# Values estimated by a neural network for materials that may not exist (not first-principles results)

ML-r²SCAN+rVV10 gives P-62m CaP(10-10) on C2/c Bi2Ti4O11(100) (remark: this method failed a lab check) an interfacial work of separation of 1.44 J/m². ML-DFT-HSE06 gives CdKOF (Pna2$_{1}$) an estimated bandgap energy of 2.51 eV. ML-DFT-r2SCAN predicts that the indium tin selenide InSnSe$_{3}$ (R$\bar{3}$) has an ε$_{∞}$ (r2SCAN) of 9.1. ML-DFT-HSE06 gives amorphous Si71Ti20La9 oxynitride with 35% N (remark: a learned potential made the glass) an estimated energy gap including band tails of 3.20 eV. ML-r²SCAN+rVV10 gives amorphous S51K36B7Nb6 oxide (remark: a learned potential made the glass) a modulus of elasticity of 28.1 GPa. ML-r²SCAN+rVV10 gives ScLaPTe (R3m) a Drude plasma energy ħΩ_p of 3.20 eV. ML-DFT-r2SCAN gives the (10$\bar{1}$1) facet of NbPa$_{2}$Zr$_{6}$C$_{2}$N$_{7}$ (R$\bar{3}$m) a γ$_{surf}$ of 2.27 J/m². ML-DFT-r2SCAN predicts that AuBF$_{6}$ (Ia$\bar{3}$) has a hole mass of 8.8 mₑ. ML-r²SCAN+rVV10 with HSE06 band edges gives $\mathrm{Li_{Mg}}$ in Mg$_{4}$Se$_{3}$S (Pmn2$_{1}$) (remark: further charges may be stable) a (1−/0) level relative to the valence band maximum of 1.21 eV. ML-r²SCAN+rVV10 with HSE06 band edges gives $\mathrm{Ga_{Sn}}$ in Sn$_{3}$O$_{4}$F$_{4}$ (P2$_{1}$/c) (at the chemical potential limit most favorable to the defect) (remark: further charges may be stable) a defect formation enthalpy with the Fermi energy at midgap of 1.68 eV. ML-r²SCAN with HSE06's shift predicts that amorphous Al50Sr40Hf10 oxide (remark: a learned potential made the glass; this method failed a lab check) has an estimated optical band gap E$_{g}$ from the Tauc plot of 5.30 eV. ML-HSE06 on a learned potential's paths gives Gd diffusion via vacancies in gadolinium lutetium aluminum oxide GdLuAl$_{2}$O$_{6}$ (P$\bar{1}$) (ion charge: 3, path: the easiest) a barrier height for migration of 3.90 eV.